ML estimates.

- Na2Yb2Ga2TeO10 (P2_1/c): ML-HSE06 estimated band gap 4.31 eV
- RhPb2 on GaSb(110): ML-r2SCAN with HSE06 band edges (remark: this method failed a lab check) electron barrier 0.42 eV
- amorphous Ge16Si5Ga4Se75: ML-r2SCAN+D3 (remark: a learned potential made the glass) formation energy -0.18 eV/atom
- Si3Au2Fe2 (P-4m2): ML-r²SCAN plasma frequency 2.99 eV
- RbIn(TeO3)2 (Pnma): ML-r²SCAN (remark: without LO-TO splitting) highest zone-center phonon frequency 804 cm-1
- Sc5Pd2 (C2/c): ML-r²SCAN plasma frequency 1.65 eV
- Cd0.875Zn0.125Se/Hg0.5625Zn0.25Mg0.1875S heterostructure, coherently strained to (001)-oriented Zn0.375Cd0.625Se: ML-HSE06 + SOC (remark: this method failed a lab check) hole barrier from the first layer into the second 0.21 eV
- Zr2Au (I4/mcm): ML-PBEsol phonon-limited resistivity at 300 K 89 μΩ cm
- amorphous Te36Si15Se43Sb6: ML-HSE06 (remark: a learned potential made the glass) estimated gap without tail states 1.77 eV
- Ce4Y2Fe3Sn6 (P1): ML-HSE06 estimated band gap 0.00 eV
- BL ZnIn2Te4 (SG #186): ML-r2SCAN+rVV10 (remark: this method failed a lab check) work of separation 0.282 J/m²
- YTa4TiCuO14 (Cm), neutral O vacancy (VO), O-rich: ML-r²SCAN formation energy 5.17 eV
- ScPd2Ga/β-Ga2O3(-201) Schottky junction: ML-r2SCAN with HSE06 band edges (remark: this method failed a lab check) electron barrier -0.16 eV
- Zr2MoAu (P4/mmm): ML-r²SCAN shear modulus 40.6 GPa
- CeAc4N5 (P2_12_12): ML-r²SCAN shear modulus 46.3 GPa
- Ag2MgTe2 (P-3m1): ML-HSE06 estimated band gap 1.16 eV
- Sr3P2O8(0001)/tetragonal HfO2(001) heterojunction: ML-r2SCAN+rVV10 with HSE06 band edges valence offset (film less substrate) 2.49 eV
- In0.375Ga0.625As/Al0.5Ga0.5As0.5625Sb0.4375 on AlAs0.375Sb0.625(001): ML-HSE06 + SOC (remark: this method failed a lab check) hole barrier from the first layer into the second -0.04 eV
- C20H42S2 (Cmmm): ML-r2SCAN and r2SCAN+rVV10 electronic permittivity 2.58
- KNbMo2Se6 (P-62m), at 300 K: ML-r2SCAN+rVV10 isotopically pure lattice thermal conductivity 6.5 W/(m K)
- Pd3Pb on AlGaSb2(001): ML-r²SCAN interface energy -0.25 J/m²
- Ni2ThFe4Rh2Ge2Si4 (I4/mmm): ML-r²SCAN formation energy -0.52 eV/atom
- In0.8125Ga0.1875P/In0.4375Al0.5625As0.3125Sb0.6875 on InAs(001): ML-HSE06 + SOC (remark: this method failed a lab check) hole barrier from the first layer into the second -0.48 eV
- GaCoRhGe (P-31m): ML-PBEsol phonon-limited resistivity at 300 K 21.9 μΩ cm